Estimated by a model fitted to DFT

With ML-estimated HSE06, we obtain for a P_B-Niᵢ pair in c-BN a binding energy of the complex (neutral pair from neutral constituents, positive = bound) of 2.4 eV. Calculations on Al on C's site next to vanadium (V, which isn't a vacancy) on Si's site in 4H-SiC [P63mc] with surrogate HSE06 yield a binding energy of the complex ((Al_C-vanadium_Si)′′ formed from Al_C′ + vanadium_Si′, positive = bound) of -0.35 eV. With surrogate HSE06, we obtain for an Al_Hf-Kᵢ pair in monoclinic HfO₂ [P2₁/c] a binding energy of the complex ((Al_Hf-Kᵢ)• formed from Al_Hf× + Kᵢ•, positive = bound) of 0.84 eV. Calculations on a Sn_Ge-Feᵢ pair in Ge-I with surrogate HSE06 yield a binding energy of the complex (EF = Ev + Eg/2, positive = bound) of 0.04 eV. With ML-predicted HSE06, we obtain for Ni on In's site next to Si on O's site in bixbyite In2O3 [Ia-3] a binding energy of the complex ((Ni_In-Si_O)••••• formed from Ni_In′ + Si_O••••••, positive = bound) of 3.67 eV. Calculations on Be on Al's site next to a vacancy of O in alpha-Al2O3 [R-3c] with ML-predicted HSE06 yield a binding energy of the complex (p-type limit, EF = Ev, positive = bound) of 0.06 eV. With estimated HSE06, we obtain for a B_Si-Te_N pair in beta-Si₃N₄ a binding energy of the complex ((B_Si-Te_N)′′ formed from B_Si′ + Te_N′, positive = bound) of 0.59 eV. Calculations on a C_Si-Feᵢ pair in zircon-type HfSiO₄ with ML-estimated HSE06 yield a binding energy of the complex ((C_Si-Feᵢ)•••• formed from C_Si• + Feᵢ•••, positive = bound) of 1.17 eV. With estimated HSE06, we obtain for Mn on Ga's site next to Sr on In's site in CuAu-I ordered InGaAs2 [P-4m2] (an ordered alloy) a binding energy of the complex ((Mn_Ga-Sr_In)× formed from Mn_Ga× + Sr_In′ + h⁺, positive = bound) of 0.11 eV. With ML-predicted HSE06, we obtain for Si on Be's site next to a vacancy of O in wurtzite BeO [P63mc] a binding energy of the complex ((Si_Be-V_O)• formed from Si_Be• + V_O×, positive = bound) of 2.79 eV. Calculations on a B_Si-Re_Si pair in diamond cubic Si with ML-estimated HSE06 yield a binding energy of the complex ((B_Si-Re_Si)× formed from B_Si′ + Re_Si•, positive = bound) of 0.52 eV. With surrogate HSE06, we obtain for a Ge_Ga-Se_As pair in zinc-blende GaAs a binding energy of the complex ((Ge_Ga-Se_As)× formed from Ge_Ga• + Se_As• + 2 e⁻, positive = bound) of 0.07 eV. With estimated HSE06, we obtain for a B_Ga-Nb_Ga pair in wurtzite GaN [P6₃mc] a binding energy of the complex (n-type limit, EF = Ec, positive = bound) of 0.3 eV. Calculations on a Ge_Mg-Ti_Mg pair in rock-salt MgO with ML-predicted HSE06 yield a binding energy of the complex ((Ge_Mg-Ti_Mg)× formed from Ge_Mg× + Ti_Mg×, positive = bound) of 0.37 eV. With ML-predicted HSE06, we obtain for Si on Hf's site next to interstitial F in HfZrO4 [Pc] (an ordered alloy) a binding energy of the complex ((Si_Hf-Fᵢ)× formed from Si_Hf× + Fᵢ×, positive = bound) of 0.82 eV. With ML-estimated HSE06, we obtain for a C_Ge-Fᵢ pair in zinc-blende Si₀.₅Ge₀.₅ (an ordered alloy) a binding energy of the complex ((C_Ge-Fᵢ)′ formed from C_Ge× + Fᵢ′, positive = bound) of 0.14 eV. Calculations on Ta on In's site next to interstitial Mn in InGaZnO4 [P2/m] (an ordered alloy) with ML-estimated HSE06 yield a binding energy of the complex ((Ta_In-Mnᵢ)•••• formed from Ta_In•• + Mnᵢ••, positive = bound) of -1.21 eV. With estimated HSE06, we obtain for an As_C-Cu_C pair in cubic diamond (C) a binding energy of the complex ((As_C-Cu_C)× formed from As_C• + Cu_C′, positive = bound) of 3.1 eV. Calculations on a tantalum dopant on a zirconium site neighboring interstitial vanadium in m-ZrO₂ with estimated HSE06 yield a binding energy of the complex ((Ta_Zr-vanadiumᵢ)••• formed from Ta_Zr• + vanadiumᵢ••, positive = bound) of -0.29 eV. Calculations on an As_Sn-Sc_Sn pair in rutile SnO₂ [P4₂/mnm] with surrogate HSE06 yield a binding energy of the complex (p-type limit, EF = Ev, positive = bound) of 0.21 eV. With surrogate HSE06, we obtain for O on N's site next to Ta on Al's site in wurtzite AlN [P63mc] a binding energy of the complex ((O_N-Ta_Al)• formed from O_N• + Ta_Al×, positive = bound) of 0.55 eV. With ML-HSE06, we obtain for an In_La-Crᵢ pair in hexagonal La₂O₃ a binding energy of the complex ((In_La-Crᵢ)′′ formed from In_La′′ + Crᵢ×, positive = bound) of 0.85 eV. Calculations on a Hf_Al-Si_Al pair in zinc-blende AlAs with estimated HSE06 yield a binding energy of the complex ((Hf_Al-Si_Al)•• formed from Hf_Al• + Si_Al•, positive = bound) of -0.29 eV. Calculations on a Cu_Si-P_Si pair in quartz (SiO₂) [P3₂21] with surrogate HSE06 yield a binding energy of the complex ((Cu_Si-P_Si)′′ formed from Cu_Si′′′ + P_Si•, positive = bound) of 3.17 eV. With surrogate HSE06, we obtain for a C_Ti-Oᵢ pair in anatase TiO₂ a binding energy of the complex ((C_Ti-Oᵢ)× formed from C_Ti× + Oᵢ×, positive = bound) of 0.97 eV. With ML-estimated HSE06, we obtain for a Fe_Ga-Na_Ga pair in β-Ga₂O₃ [C2/m] a binding energy of the complex (neutral pair from neutral constituents, positive = bound) of 0.47 eV. Calculations on a Mg_Sn-P_O pair in α-SnO [P4/nmm] with surrogate HSE06 yield a binding energy of the complex (neutral pair from neutral constituents, positive = bound) of 0.52 eV. Calculations on a F_O-P_O pair in cuprite Cu₂O with ML-HSE06 yield a binding energy of the complex ((F_O-P_O)• formed from F_O• + P_O×, positive = bound) of 0.17 eV. With ML-estimated HSE06, we obtain for a Sb_W-Liᵢ pair in 2H-WSe₂ a binding energy of the complex (p-type limit, EF = Ev, positive = bound) of 0.41 eV. Calculations on Re on Ga's site next to Zn on Ga's site in zinc-blende GaP [F-43m] with surrogate HSE06 yield a binding energy of the complex (neutral pair from neutral constituents, positive = bound) of 1.41 eV. With estimated HSE06, we obtain for a C_Zn-Ti_Zn pair in wurtzite ZnO a binding energy of the complex ((C_Zn-Ti_Zn)• formed from C_Zn× + Ti_Zn•, positive = bound) of 0.83 eV. With ML-HSE06, we obtain for Mo on B's site next to Si on B's site in cubic BAs [F-43m] a binding energy of the complex (neutral pair from neutral constituents, positive = bound) of 0.24 eV.